Estimates from a network trained on simulations for materials that may not exist (not calculations).

Co₃Fe₂MnSi₃ in P6̄2m, No. 189 was studied in ML-DFT-r2SCAN, where its ρλ along the worst axis equals 25.6 ×10⁻¹⁶ Ω m². La₂NiSi in P2₁/m, No. 11 was studied in ML-DFT-r2SCAN, where its ρλ along the worst axis equals 44.6 ×10⁻¹⁶ Ω m². Within ML-DFT-r2SCAN, Y13Zn2 in P-1 is found to have a ρλ along the worst axis of 63 ×10⁻¹⁶ Ω m². Within ML-DFT-r2SCAN, Nb₁₁Rh in Immm, No. 71 is found to have a ρλ along the worst axis of 10.0 ×10⁻¹⁶ Ω m². Within ML-DFT-r2SCAN, CoNi₂Rh₈ in C2/m, No. 12 is found to have a ρλ along the worst axis of 11.5 ×10⁻¹⁶ Ω m². Within ML-DFT-r2SCAN, HfNTi₂ in Cm, No. 8 is found to have a ρλ along the worst axis of 37.6 ×10⁻¹⁶ Ω m². Within ML-DFT-r2SCAN, AgAlLa in C2/m, No. 12 is found to have a ρλ along the worst axis of 24.6 ×10⁻¹⁶ Ω m². Within ML-DFT-r2SCAN, Al₃CoPt₂ in C2/m, No. 12 is found to have a ρλ along the worst axis of 21.7 ×10⁻¹⁶ Ω m². Within ML-DFT-r2SCAN, Mg₂Sc₂Sr in P2₁/m, No. 11 is found to have a ρλ along the worst axis of 60 ×10⁻¹⁶ Ω m². UTi3Tc4 in I41/amd was studied in ML-DFT-r2SCAN, where its ρλ along the worst axis equals 17.8 ×10⁻¹⁶ Ω m². AgPuS₇Sr₄Ti in P1̄, No. 2 was studied in ML-DFT-r2SCAN, where its ρλ along the worst axis equals 684 ×10⁻¹⁶ Ω m². Ge₃N₃Ti₂Y₄ in Cm, No. 8 was studied in ML-DFT-r2SCAN, where its ρλ along the worst axis equals 83 ×10⁻¹⁶ Ω m². Within ML-DFT-r2SCAN, Al₂Fe₃Pt₃ in Immm, No. 71 is found to have a ρλ along the worst axis of 19.7 ×10⁻¹⁶ Ω m². GeYb in Cmcm, No. 63 was studied in ML-DFT-r2SCAN, where its ρλ along the worst axis equals 33.9 ×10⁻¹⁶ Ω m². Within ML-DFT-r2SCAN, Ta6MgCu2 in Immm is found to have a ρλ along the worst axis of 23.4 ×10⁻¹⁶ Ω m². Within ML-DFT-r2SCAN, Ba2Pd6Ge3 in P-62m is found to have a ρλ along the worst axis of 30.1 ×10⁻¹⁶ Ω m². Within ML-DFT-r2SCAN, Pd₃SrTe in I4mm, No. 107 is found to have a ρλ along the worst axis of 22.4 ×10⁻¹⁶ Ω m². InPa₃Se₂ in Immm, No. 71 was studied in ML-r2SCAN+rVV10, where its ρλ along the worst axis equals 36.0 ×10⁻¹⁶ Ω m². Ca₂GeSrZn in P3m1, No. 156 was studied in ML-DFT-r2SCAN, where its ρλ along the worst axis equals 76 ×10⁻¹⁶ Ω m². Within ML-DFT-r2SCAN, C₆GeIrNb₇Zr in P3̄m1, No. 164 is found to have a ρλ along the worst axis of 34.1 ×10⁻¹⁶ Ω m². Within ML-DFT-r2SCAN, Sc3Si15Ni10Au2 in Pc is found to have a ρλ along the worst axis of 67 ×10⁻¹⁶ Ω m². Ag₂IrSc₃ in P4/mmm, No. 123 was studied in ML-DFT-r2SCAN, where its ρλ along the worst axis equals 14.4 ×10⁻¹⁶ Ω m². AgGaTi in Pmmn, No. 59 was studied in ML-DFT-r2SCAN, where its ρλ along the worst axis equals 37.9 ×10⁻¹⁶ Ω m². Al₄MoTi₃ in Pmn2₁, No. 31 was studied in ML-DFT-r2SCAN, where its ρλ along the worst axis equals 34.8 ×10⁻¹⁶ Ω m². Ni₂Sc₂Si in C2/c, No. 15 was studied in ML-DFT-r2SCAN, where its ρλ along the worst axis equals 26.0 ×10⁻¹⁶ Ω m². AgBa₄Ni in C2/c, No. 15 was studied in ML-r2SCAN+rVV10, where its ρλ along the worst axis equals 53 ×10⁻¹⁶ Ω m². La9Cu2Ca in P4/mmm was studied in ML-DFT-r2SCAN, where its ρλ along the worst axis equals 26.5 ×10⁻¹⁶ Ω m². AuCa₄Ge₃ in Pmm2, No. 25 was studied in ML-DFT-r2SCAN, where its ρλ along the worst axis equals 110 ×10⁻¹⁶ Ω m². Ge₂PtTa in Cmcm, No. 63 was studied in ML-DFT-r2SCAN, where its ρλ along the worst axis equals 28.1 ×10⁻¹⁶ Ω m². B₃C₃Cr₂La₅ in R3̄m, No. 166 was studied in ML-DFT-r2SCAN, where its ρλ along the worst axis equals 69 ×10⁻¹⁶ Ω m². Cr₃Ni in P4₂/mnm, No. 136 was studied in ML-DFT-r2SCAN, where its ρλ along the worst axis equals 33.2 ×10⁻¹⁶ Ω m². Within ML-DFT-r2SCAN, Sc2Al5V10NiMo18 in Cm is found to have a ρλ along the worst axis of 24.3 ×10⁻¹⁶ Ω m².